A fitted model's guesses:

Ga4SnTe7 in Pc
functional: ML-r²SCAN
clamped-ion permittivity ε$_{∞}$ computed with the r2SCAN functional: 9.0

Li7TaB4O12 in Cmm2
functional: ML-r²SCAN
clamped-ion permittivity ε$_{∞}$ computed with the r2SCAN functional: 2.83

Sr2TbBiO6 in C2/m
functional: ML-HSE
high-frequency dielectric constant: 3.96

Ca$_{5}$CuO$_{6}$ in C2/m
functional: ML-HSE
high-frequency dielectric constant: 3.70

AgCoSnTe$_{4}$Zn in I-4
functional: ML-r²SCAN
clamped-ion permittivity ε$_{∞}$ computed with the r2SCAN functional: 15.0

CoO$_{4}$V in Pnma
functional: ML-HSE
high-frequency dielectric constant: 5.55

CaO$_{8}$SrW$_{2}$ in R-3m
functional: ML-r²SCAN+U
high-frequency dielectric constant: 3.16

Ag$_{2}$CdCsI$_{8}$Rb$_{3}$ in Fd-3m
functional: ML-r²SCAN
clamped-ion permittivity ε$_{∞}$ computed with the r2SCAN functional: 3.54

Na$_{2}$Se$_{4}$SiZn in Cm
functional: ML-r²SCAN
clamped-ion permittivity ε$_{∞}$ computed with the r2SCAN functional: 4.84

BaSeTe$_{3}$Zn$_{3}$ in R-3c
functional: ML-r²SCAN
clamped-ion permittivity ε$_{∞}$ computed with the r2SCAN functional: 7.21

manganese metasilicate in P-1
functional: ML-r²SCAN+U and HSE06
high-frequency dielectric constant: 2.97

Zr2GeO6 in P321
functional: ML-r²SCAN
high-frequency dielectric constant: 4.65

Ca$_{2}$CoO$_{6}$Ti in P2$_{1}$/c
functional: ML-HSE
high-frequency dielectric constant: 6.50

Li7Mg4Al3P8 in C2/m
functional: ML-r²SCAN
clamped-ion permittivity ε$_{∞}$ computed with the r2SCAN functional: 6.85

In2Ta4O11 in R-3c
functional: ML-r²SCAN
clamped-ion permittivity ε$_{∞}$ computed with the r2SCAN functional: 6.22

BeZnCo2F10 in P3m1
functional: ML-HSE
high-frequency dielectric constant: 2.42

F$_{8}$NiY$_{2}$ in Cmc2$_{1}$
functional: ML-PBEsol+U
high-frequency dielectric constant: 2.40

AgAsNa$_{2}$ in Cmcm
functional: ML-r²SCAN
clamped-ion permittivity ε$_{∞}$ computed with the r2SCAN functional: 9.6

Ca$_{3}$Hf$_{12}$O$_{30}$Te in C2/m
functional: ML-r²SCAN
clamped-ion permittivity ε$_{∞}$ computed with the r2SCAN functional: 4.14

NiHfF6 in R-3
functional: ML-r²SCAN
clamped-ion permittivity ε$_{∞}$ computed with the r2SCAN functional: 2.29

BrCdCl$_{2}$ in P-1
functional: ML-r²SCAN
high-frequency dielectric constant: 3.53

AlO$_{4}$Ti in Aem2
functional: ML-HSE06, on the structure from r²SCAN
high-frequency dielectric constant: 4.00

BaO$_{4}$Zn$_{3}$ in I-42m
functional: ML-HSE
high-frequency dielectric constant: 3.86

AlHMoO$_{4}$ in R3m
functional: ML-r²SCAN
clamped-ion permittivity ε$_{∞}$ computed with the r2SCAN functional: 4.10

Ba$_{4}$S$_{6}$Zr in R-3c
functional: ML-r²SCAN and r²SCAN+rVV10
high-frequency dielectric constant: 5.47

As$_{2}$Cr$_{2}$OSr in P6$_{3}$mc
functional: ML-r²SCANh
high-frequency dielectric constant: 10.6

NiO$_{8}$SSe in R3
functional: ML-r²SCAN+U and HSE06
high-frequency dielectric constant: 3.02

AsCaNaO$_{4}$ in P-1
functional: ML-r²SCANh
high-frequency dielectric constant: 2.66

Br$_{8}$La$_{2}$Sr in C2/m
functional: ML-r²SCAN and r²SCAN+rVV10
high-frequency dielectric constant: 3.77

CrMn$_{2}$O$_{24}$P$_{6}$Ti$_{3}$ in R3
functional: ML-HSE
high-frequency dielectric constant: 3.45

Hf$_{4}$Na$_{2}$O$_{14}$SZn$_{4}$ in P-1
functional: ML-HSE
high-frequency dielectric constant: 3.51

VCl5 in Pnma
functional: ML-r²SCAN and r²SCAN+rVV10
high-frequency dielectric constant: 4.91